Neural-network predictions.

Q: What does ML-r²SCAN+rVV10 with HSE06 band edges give for P4/mmm Ba2Nb5O9(001) on Fm-3m SnTe(111) (remark: this method failed a lab check)?
A: The electron barrier is -0.11 eV.